These calculated values have been blurred a little, so none is exact

Compound & Symmetry & System & Theory & Remark & Result \\
\hline
ordered crystalline InGaZnO₄ & - & antimony diffusing interstitially, 3+ charge state & approximate DFT-r2SCAN & In r2SCAN a form with the displaced host atom further from the guest, or the host further rearranged, lies up to 0.3 eV below the lowest compact form & migration barrier along [0 1 0] 1.4 eV \\
cubic CaF₂ & Fm3̄m & fluorine–calcium divacancy & approximate DFT-HSE06 & - & pairing energy for (V_Ca-V_F)[-] formed from V_Ca[2-] + V_F[+] (positive if bound) 1.56 eV \\